Cu8CaS6 (Pna21), (120) surface plane by an ML model of the study of adsorption in HSE06+D4 (starting from r2SCAN's structures) => energy of adsorption of CO from the D4-corrected HSE06 hybrid functional -0.88 eV
BaMgIn (Pnma) by ML-r2SCAN => incompressibility 27.0 GPa
ordered Mg0.2Cd0.8Se (I-4), point defect Li_Cd, in the growth that favours it most by ML-r2SCAN+rVV10 with HSE06 band edges (remark: further charges may be stable) => defect formation energy at mid-gap 0.39 eV
CoIn electrode on Al2O3, with 4.5 interfacial O atoms per nm² by ML-r2SCAN (remark: a learned potential made the glass) => work of separation with slabs frozen at the interface geometry 1.81 J/m^2